Machine-learning estimates for known or invented materials (not first-principles results)

Sr(N3)F in P4/nmm by ML-DFT-HSE06 (remark: without LO-TO splitting) -> top zone-centre optical mode 2249 1/cm